Estimated by a model fitted to DFT

Crystal; Symmetry; Case; Theory; Remark; Result
C-type Sc2O3; -; complex of a scandium vacancy and a nickel atom at an interstitial site; estimated HSE06; -; fixed-charge binding energy (q = -1) 3.53 eV
fluorite CaF2; -; nearest-neighbour configuration of Cl at an interstitial site and a single Sb atom replacing Ca; ML-predicted HSE06; shallow levels aren't counted; transition level above valence band (0/-2) 7 eV
WS2; -; interstitial Pd atoms, q = 0, bulk 2H; ML-predicted r2SCAN; -; migration barrier 0.93 eV
rutile stannic oxide; -; vanadium interstitial complexed with Ga incorporated on the Sn sublattice; estimated DFT-HSE06; -; binding energy (neutral pair from neutral constituents, isolated defects minus complex) 3.18 eV
wurtzite ZnO; -; nearest-neighbor pair of interstitial zinc and hafnium replacing a zinc atom; surrogate HSE06; -; Fermi-level-dependent binding energy at mid-gap -1.75 eV
WC-type TaN; -; In on the N site paired with a N vacancy; surrogate r2SCAN; -; hopping barrier for long-range diffusion 5.09 eV
beta-Ga2O3; C2/m; B_Ga-S_O pair; ML-predicted HSE06; -; fixed-charge binding energy for B_Ga(0) + S_O(+2) → B_Ga–S_O(+2) 1.08 eV
β-Si3N4; P63/m; Br_N-Zr_Si complex; ML-predicted HSE06; -; binding energy (positive if they attract) (Br_N(0) + Zr_Si(0) → Br_N–Zr_Si(0)) 1.06 eV
rock-salt MgO; -; complex of C on the Mg sublattice and H at an interstitial site at nearest-neighbour separation; estimated HSE06; -; binding energy for C_Mg(-1) + H_i(-1) → C_Mg–H_i(-2) 3.67 eV
In2O3; Ia-3; P migration by the vacancy mechanism, bixbyite, on O's site, paired with a vacancy of O, charge +3; surrogate r2SCAN; -; migration barrier 2.09 eV
wurtzite BeO; -; 1NN complex of the N-on-O substitution with F at an interstitial site; ML-predicted HSE06; -; binding energy of the pair in charge state -2 -0.42 eV
monoclinic ZrO2; -; Sn_Zr-F_i pair; estimated HSE06; -; complex binding energy, Sn_Zr(0) + F_i(-1) → Sn_Zr–F_i(-1) 0.09 eV
SiGe, ordered as zinc blende (the real alloy is random); -; Ga on Ge's site next to I on Ge's site; surrogate HSE06; -; fixed-charge binding energy for Ga_Ge(-1) + I_Ge(+3) → Ga_Ge–I_Ge(+2) 0.84 eV
monoclinic HfO2; -; nearest-neighbor pair of an extra, interstitial fluorine atom and an extra, interstitial copper atom; ML-predicted HSE06; -; pair binding energy at total charge +1 0.86 eV
theta-Al2O3; -; complex of Mn in place of one Al atom and a missing Al atom; ML-estimated HSE06; -; fixed-charge binding energy for Mn_Al(0) + v_Al(-1) → Mn_Al–v_Al(-1) 1.47 eV
germanium; -; complex of the In_Ge substitutional defect and Al occupying one Ge site at nearest-neighbour separation; estimated HSE06; shallow levels aren't counted; transition level above valence band (0/-1) 0.15 eV